These calculated values have been blurred a little, so none is exact

Q: What does approximate HSE06 give for substitutional Al on the Si site directly beside B on the Si sublattice in diamond cubic Si [Fd-3m] (remark: Al_Si–B_Si(0) may not be converged)?
A: The transition level below conduction band (0/-1) is 1.07 eV.

Task: estimate the approximate HSE06 result for the first-neighbour pair formed by an interstitial O atom and one Hf atom in place of a host Y atom in bixbyite Y2O3.
Answer: -1/-2 transition level relative to the CBM (downward) 0.15 eV

Task: estimate the approximate HSE06 result for the first-neighbour pair formed by a single C atom replacing Al and a vacancy on the Al sublattice in α-Al2O3 (remark: C_Al–v_Al(-5) may not be converged; the host may rearrange around C_Al–v_Al(-7); C_Al–v_Al(-7) may not be converged).
Answer: depth of the -5/-7 level below the CBM 1.25 eV

Q: What does approximate HSE06 give for silicon at a hafnium site next to a tantalum atom occupying a hafnium site in polar orthorhombic HfO2?
A: The transition level below conduction band (+2/+1) is 4.89 eV.

Task: estimate the approximate HSE06 result for Ga on Ge's site next to N on O's site in rutile GeO2.
Answer: -1/-2 level below the conduction band minimum 0.44 eV

Q: What does approximate HSE06 give for Re substituting for W beside a P atom occupying a Se site in bulk 2H-WSe2 (remark: at or just beyond a band edge in HSE06)?
A: The 0/-1 transition level relative to the CBM (downward) is -0.29 eV.

Q: What does approximate HSE06 give for a vacancy on the O sublattice as a nearest neighbour of interstitial H in α-quartz SiO2 (remark: v_O–H_i(+3) is lower with its parts further apart; v_O–H_i(+3) may not be converged)?
A: The CBM-referenced depth of ε(+3/+1) is 6.44 eV.

Q: What does approximate HSE06 give for a complex of the V_Ga defect and a vacancy left by a missing N atom at nearest-neighbour separation in wurtzite GaN (remark: a lower state of v_Ga–v_N(+2) may be missing)?
A: The ε(+2/+1) measured down from the conduction band edge is 1.94 eV.

Task: estimate the approximate HSE06 result for F on the O site next to a Li_Zn substitution in InGaZnO4 [P2/m] (an ordered alloy).
Answer: energy of the +1/0 transition below the conduction band bottom 3.08 eV

Task: estimate the approximate HSE06 result for a single B atom replacing N and a single H interstitial side by side in bulk hexagonal BN.
Answer: transition level below conduction band (0/-1) 2.62 eV

Q: What does approximate HSE06 give for a vacancy on the Si sublattice next to interstitial H in β-Si3N4 [P63/m] (remark: the host may rearrange around v_Si–H_i(-1))?
A: The -1/-3 level below the conduction band minimum is 3.97 eV.

Task: estimate the approximate HSE06 result for Sc on Ce's site in fluorite CeO2 (remark: the host may rearrange around Sc_Ce(+1)).
Answer: CBM-referenced depth of ε(+1/-1) 2.81 eV

Task: estimate the approximate HSE06 result for the Ga_Hf-N_O pair in HfZrO4 [Pc] (an ordered alloy) (remark: Ga_Hf–N_O(-4) can rearrange into a lower defect; some electrons of Ga_Hf–N_O(-4) may be the host's own; the host may rearrange around Ga_Hf–N_O(-4)).
Answer: depth of the -2/-4 level below the CBM 0.44 eV

Q: What does approximate HSE06 give for a complex of the S-on-O substitution and a single O vacancy at nearest-neighbour separation in β-Ga2O3?
A: The +2/0 thermodynamic level below the CBM is 1.14 eV.